ML-r2SCAN gives the (01-12) surface plane of BAgO$_{2}$ (R-3m) a VBM depth below vacuum of 5.53 eV.

ML-r2SCAN+rVV10 with HSE06 band edges gives ML SnO/Cu (111) (remark: this method failed a lab check) an n-SBH of 1.47 eV.

ML-r2SCAN+U predicts that Sc$_{2}$Cu$_{6}$Ni$_{3}$O$_{13}$ (scandium copper nickel oxide) (C2) has a G of 63 GPa.

ML-r2SCAN+rVV10 predicts that R-3m RbDyO2(10-14) on I41/a BaMoO4(001) (remark: this method failed a lab check) has a W$_{sep}$ of 0.75 J/m².